Machine-learning estimates, not calculations

ML-r²SCAN+rVV10 predicts that SrPd$_2$(111)/Pd$_2$Si(11$\bar{2}$1) has a W$_{sep}$ of 2.38 J/m².
ML-r²SCAN+rVV10 predicts that VP(10$\bar{1}$0)/BiCuS$_2$(001) (remark: this method failed a lab check: work of separation) has a W$_{sep}$ of 1.05 J/m².
ML-r²SCAN+rVV10 gives CaAg(010)/Ar(111) (remark: this method failed a lab check: work of separation) a W$_{sep}$ of 0.1 J/m².
ML-r²SCAN+rVV10 gives ScRh$_3$(111)/Zr$_2$Ni(110) a W$_{sep}$ of 4.8 J/m².
ML-r²SCAN+rVV10 predicts that CdGeAs$_2$(110)/rhombohedral MoS$_2$(0001) has a W$_{sep}$ of 0.25 J/m².
ML-r²SCAN+rVV10 gives P63/mmc Ta2AlC(0001) on P21/c Pd7Se2(10-1) a W$_{sep}$ of 4.67 J/m².
ML-r²SCAN+rVV10 predicts that Ta(110) in contact with B$_2$O$_3$(01$\bar{1}$1) (trigonal boria type) (remark: this method failed a lab check: a work of adhesion's change between two substrates) has a W$_{sep}$ of 1.01 J/m².
ML-r²SCAN+rVV10 predicts that TiC(100)/Ba$_2$OTe(001) (remark: this method failed a lab check: work of separation) has a W$_{sep}$ of 0.51 J/m².
ML-r²SCAN+rVV10 gives LiZn(111)/In(101) a W$_{sep}$ of 1.34 J/m².
ML-r²SCAN+rVV10 predicts that Ir(110)/YB$_6$(110) has a W$_{sep}$ of 4.33 J/m².
ML-r²SCAN+rVV10 gives HoRh(110)/CaF$_2$(110) (remark: this method failed a lab check: work of separation) a W$_{sep}$ of 0.92 J/m².
ML-r²SCAN+rVV10 predicts that SrSn(010)/Ni$_2$Si(101) has a W$_{sep}$ of 1.64 J/m².
ML-r²SCAN+rVV10 predicts that Mo$_2$N(001)/Ti$_8$C$_5$(01$\bar{1}$2) has a W$_{sep}$ of 5.05 J/m².
ML-r²SCAN+rVV10 gives Ti(0001)/FeNi(101) a W$_{sep}$ of 4.84 J/m².
ML-r²SCAN+rVV10 gives Cmce P(010) on Fm-3m PbSe(100) a W$_{sep}$ of 0.41 J/m².
ML-r²SCAN+rVV10 predicts that V$_3$Sn(100)/BaS(100) (remark: this method failed a lab check: work of separation) has a W$_{sep}$ of 0.94 J/m².
ML-r²SCAN+rVV10 predicts that Fm-3m Ni(110) on P63/mmc NbSe2(0001) has a W$_{sep}$ of 1.96 J/m².
ML-r²SCAN+rVV10 gives I4/mmm TiH2(112) on Pnma YF3(010) (remark: this method failed a lab check: work of separation) a W$_{sep}$ of 1.09 J/m².
ML-r²SCAN+rVV10 predicts that Fm-3m Rh(111) on Fm-3m Al(110) has a W$_{sep}$ of 4.68 J/m².
ML-r²SCAN+rVV10 gives Er(0001)/Nb$_2$GaC(10$\bar{1}$0) a W$_{sep}$ of 2.66 J/m².
ML-r²SCAN+rVV10 predicts that Ir$_3$Si$_4$(100)/TlCl(110) (remark: this method failed a lab check: work of separation) has a W$_{sep}$ of 0.83 J/m².
ML-r²SCAN+rVV10 predicts that Pnma TaVO5(100) on P42/mnm MgF2(101) has a W$_{sep}$ of 0.31 J/m².
ML-r²SCAN+rVV10 predicts that Ta(100)/BAs(100) (remark: this method failed a lab check: work of separation) has a W$_{sep}$ of 4.55 J/m².
ML-r²SCAN+rVV10 predicts that Rh(100)/YSi(111) has a W$_{sep}$ of 4.19 J/m².